# Estimates from a network trained on simulations for possibly hypothetical materials (not simulated directly)

At the ML-r²SCAN level, AlGa2SmS6 (C2/c) shows an electron effective mass of 0.7 m0.
At the ML-r²SCAN level, Ir5V4Nb (I4/mmm) shows a rigidity modulus of 135 GPa.
According to ML-HSE06 + SOC, the junction between In0.9375Al0.0625As0.875Sb0.125 and In0.3125Ga0.6875As0.25Sb0.75 on a (001) InP substrate (remark: this method failed a lab check) has a conduction-band edge of the second layer above that of the first layer of 0.6 eV.
At the ML-HSE06 + SOC level, the junction between In0.5Ga0.5Sb and In0.625Al0.375As0.125Sb0.875 on a (110) InAs substrate (remark: this method failed a lab check) shows a conduction-band edge of the second layer above that of the first layer of 0.2 eV.
At the ML-r²SCAN level, the (11-20) face of ordered W0.5Mo0.5N2H2 (P-6m2) (from the bulk band edges) shows an ionisation energy of 4.4 eV.
At the ML-HSE06 + SOC level, the junction between In0.125Ga0.875As and ZnSe0.75Te0.25 on a (110) Ge substrate (remark: this method failed a lab check) shows a conduction-band edge of the second layer above that of the first layer of 0.3 eV.
At the ML-r²SCAN+rVV10 level, bilayer MgCu3Cl2(OH)6 (remark: this method failed a lab check) shows a W_sep of 0.74 J m⁻².
According to an ML model of a dielectric-dependent hybrid + SOC, the junction between lanthanum lutetium oxide and lanthanum scandate on a (001) SrHf0.5Sn0.5O3 substrate (remark: this method failed a lab check) has a conduction-band edge of the second layer above that of the first layer of -0.9 eV.
At the ML-r²SCAN+rVV10 with HSE06 band edges level, monolayer WSe2 on TiS2 (remark: this method failed a lab check) shows an n-type barrier height of 1.9 eV.
At the ML-r²SCAN+rVV10 level, bismuth(01-12) with a platinum(100) overlayer (remark: this method failed a lab check) shows an ideal work of separation of 2.6 J m⁻².
At the ML-r²SCAN level, Na6Zn(PO4)4·2H2O (P-1) shows a hole effective mass mp* of 19 m0.
At the ML-r²SCAN+U level, Zr4MnN2O6 (C2) shows an estimated bandgap of 2.5 eV.
At the ML model of a learned potential level, non-crystalline Si0.76Sr0.24Ox shows a density of 2.8 g cm⁻³.
At the ML-r²SCAN+rVV10 level, non-crystalline germanium yttrium hafnium oxynitride (Ge0.67Y0.2Hf0.13O1.178N0.481) (remark: a learned potential made the glass) shows a density of 5.5 g cm⁻³.
At the ML-r²SCAN level, the (110) surface of NiSc2O4 (Imma) shows an energy of hydrogen adsorption with the regularized-restored SCAN (r²SCAN) functional of -0.4 eV.
According to ML-r²SCAN, InKO2 (I-42d) has an electron effective mass of 0.4 m0.